These calculated values have been blurred a little, so none is exact

| compound | system | method | transition level below conduction band (+1/0) [eV] |
|---|---|---|---|
| monoclinic ZrO2 | Nb–F complex (Nb(Zr)–F(O)) | approximate HSE06 | 1.29 |